Calculated results with some random noise added

Calculations on As on the Si site neighboring B on the Si site in alpha-quartz silica with approximate HSE06 hybrid DFT yield an association energy (As_Si• + B_Si× → (As_Si-B_Si)•, positive if bound) of 0.48 eV.
With approximate HSE06 hybrid DFT, we obtain for C on the S site neighboring the S vacancy in 2H-molybdenum disulfide an association energy (Fermi level at the conduction band minimum, positive if bound) of 0.69 eV.